ML estimates for real and hypothetical materials (not calculations):

| Formula | Method | Remark | Predicted optical band gap (Tauc) [eV] |
|---|---|---|---|
| amorphous Al25.4Y9Si4.7O60.9 | ML-r²SCAN with HSE06's shift | a learned potential made the glass; this method failed a lab check | 6.0 |
| amorphous Zr26.2Ba10.7O63.1 | ML-r²SCAN with HSE06's shift | a learned potential made the glass; this method failed a lab check | 5.2 |
| amorphous germanium-arsenic-selenium (12 at.% Ge, 23 at.% As and 65 at.% Se) | ML-r²SCAN with HSE06's shift | a learned potential made the glass; this method failed a lab check | 1.7 |
| amorphous Ag30Se70 | ML-r²SCAN with HSE06's shift | a learned potential made the glass; this method failed a lab check | 0.7 |
| amorphous Ag50Li28Y22 oxide | ML-r²SCAN with HSE06's shift | a learned potential made the glass; this method failed a lab check | 2.5 |
| amorphous Ti25.5B15O31.5N28 | ML-r²SCAN with HSE06's shift | a learned potential made the glass; this method failed a lab check | 3.1 |
| amorphous silver-gallium-germanium (53 at.% Ag, 38 at.% Ga and 9 at.% Ge) | ML-r²SCAN with HSE06's shift | a learned potential made the glass; this method failed a lab check | 1.4 |
| amorphous P26.19Si2.01W0.58O71.22 | ML-r²SCAN with HSE06's shift | a learned potential made the glass; this method failed a lab check | 6.2 |
| amorphous gallium-silicon-arsenic-selenium (26 at.% Ga, 8 at.% Si, 30 at.% As and 36 at.% Se) | ML-r²SCAN with HSE06's shift | a learned potential made the glass; this method failed a lab check | 1.4 |
| amorphous Si28.4Ca14.6O28.5N28.5 | ML-r²SCAN with HSE06's shift | a learned potential made the glass; this method failed a lab check | 5.0 |
| amorphous Si31Hf2.3O66.7 | ML-r²SCAN with HSE06's shift | a learned potential made the glass; this method failed a lab check | 6.9 |
| amorphous Si75Ta25 oxide | ML-r²SCAN with HSE06's shift | a learned potential made the glass; this method failed a lab check | 5.4 |
| amorphous germanium-arsenic-selenium (45 at.% Ge, 44 at.% As and 11 at.% Se) | ML-r²SCAN with HSE06's shift | a learned potential made the glass; this method failed a lab check | 0.5 |
| amorphous Zr19Se35Te46 | ML-r²SCAN with HSE06's shift | a learned potential made the glass; this method failed a lab check | 0.9 |
| amorphous Si19.3Ta12.2Y2.9B1.4O41.8N22.5 | ML-r²SCAN with HSE06's shift | a learned potential made the glass; this method failed a lab check | 3.8 |
| amorphous antimony-tellurium-selenium (20 at.% Sb, 64 at.% Te and 16 at.% Se) | ML-r²SCAN with HSE06's shift | a learned potential made the glass; this method failed a lab check | 0.6 |
| amorphous Si24.4P6.7K2.3O66.6 | ML-r²SCAN with HSE06's shift | a learned potential made the glass; this method failed a lab check | 7.5 |
| amorphous Si52P42La6 oxide | ML-r²SCAN with HSE06's shift | a learned potential made the glass; this method failed a lab check | 7.0 |
| amorphous tantalum-germanium-arsenic (67 at.% Ta, 22 at.% Ge and 11 at.% As) | ML-r²SCAN with HSE06's shift | a learned potential made the glass; this method failed a lab check | 2.8 |
| amorphous Si23.9B8.5La2.8O64.8 | ML-r²SCAN with HSE06's shift | a learned potential made the glass; this method failed a lab check | 6.8 |
| amorphous Al17.4Ta16.1O66.4 | ML-r²SCAN with HSE06's shift | a learned potential made the glass; this method failed a lab check | 4.9 |
| amorphous Te14.6Si13.3Zr4.1Ba2O66 | ML-r²SCAN with HSE06's shift | a learned potential made the glass; this method failed a lab check | 4.0 |
| amorphous Ta19.1Ga4.9Nb3.3Ti3O69.6 | ML-r²SCAN with HSE06's shift | a learned potential made the glass; this method failed a lab check | 4.5 |
| amorphous arsenic-antimony-sulfur (33 at.% As, 26 at.% Sb and 41 at.% S) | ML-r²SCAN with HSE06's shift | a learned potential made the glass; this method failed a lab check | 1.2 |
| amorphous Ti71Ga29 oxide | ML-r²SCAN with HSE06's shift | a learned potential made the glass; this method failed a lab check | 4.1 |
| amorphous Si5Se80Te15 | ML-r²SCAN with HSE06's shift | a learned potential made the glass; this method failed a lab check | 1.1 |
| amorphous Si70Te30 oxide | ML-r²SCAN with HSE06's shift | a learned potential made the glass; this method failed a lab check | 4.1 |
| amorphous B21.5Ca11Si8.1O59.4 | ML-r²SCAN with HSE06's shift | a learned potential made the glass; this method failed a lab check | 6.9 |
| amorphous indium-germanium-selenium (5 at.% In, 7 at.% Ge and 88 at.% Se) | ML-r²SCAN with HSE06's shift | a learned potential made the glass; this method failed a lab check | 1.5 |
| amorphous Si29.6Sr5.6O64.8 | ML-r²SCAN with HSE06's shift | a learned potential made the glass; this method failed a lab check | 6.7 |
| amorphous germanium-tellurium-selenium (27 at.% Ge, 13 at.% Te and 60 at.% Se) | ML-r²SCAN with HSE06's shift | a learned potential made the glass; this method failed a lab check | 1.4 |
| amorphous Sn40Zn40Sb20 oxide | ML-r²SCAN with HSE06's shift | a learned potential made the glass; this method failed a lab check | 2.3 |